Learned estimates of DFT results for materials that may not exist.

an ML model of a learned potential run on amorphous Si0.5La0.29Ta0.21O1.35N0.4 finished: mass density (ρ) = 5.09 g cm⁻³
an ML model of a learned potential run on amorphous Se56Te23As21 finished: mass density (ρ) = 4.64 g cm⁻³
an ML model of a learned potential run on amorphous As25Si5S70 finished: mass density (ρ) = 2.52 g cm⁻³
an ML model of a learned potential run on amorphous Al2O3–SiO2–Y2O3 (48.4 mol% Al2O3, 41.3 mol% SiO2, 10.3 mol% Y2O3) finished: mass density (ρ) = 3.06 g cm⁻³
an ML model of a learned potential run on amorphous As62Y29Mg9 oxide finished: mass density (ρ) = 4.14 g cm⁻³
an ML model of a learned potential run on amorphous SiO2–Al2O3–MgO (60.1 mol% SiO2, 22.7 mol% Al2O3, 17.2 mol% MgO) finished: mass density (ρ) = 2.50 g cm⁻³
an ML model of a learned potential run on a-SiAlScOxNy (Si:Al:Sc = 72:17:11, O:N = 66:34) finished: mass density (ρ) = 2.77 g cm⁻³
an ML model of a learned potential run on amorphous As85Al7La5Mg3 oxide finished: mass density (ρ) = 3.63 g cm⁻³
an ML model of a learned potential run on amorphous Se39As32Te18Ge11 finished: mass density (ρ) = 4.50 g cm⁻³
an ML model of a learned potential run on amorphous Te45Ge35Si20 finished: mass density (ρ) = 4.75 g cm⁻³
an ML model of a learned potential run on amorphous Se57Ga39Si4 finished: mass density (ρ) = 4.39 g cm⁻³
an ML model of a learned potential run on amorphous S82As12Ge6 finished: mass density (ρ) = 2.33 g cm⁻³
an ML model of a learned potential run on amorphous Se54Ge38Te8 finished: mass density (ρ) = 4.46 g cm⁻³
an ML model of a learned potential run on amorphous Mg52La32As16 oxide finished: mass density (ρ) = 4.57 g cm⁻³
an ML model of a learned potential run on amorphous Se43Ge34As23 finished: mass density (ρ) = 4.52 g cm⁻³
an ML model of a learned potential run on amorphous Se59Sb28As13 finished: mass density (ρ) = 4.92 g cm⁻³